# A fitted model's guesses for known or invented materials

orthorhombic CoGa3VTaO10(2 1 1) surface (space group Ima2, #46); ML-r2SCAN+rVV10; surface energy σ 1.44 J/m²